## RbMgGaPt intermetallic [Fmmm]
ML-r²SCAN+rVV10 results
total magnetic moment per atom: 0.000 μB/atom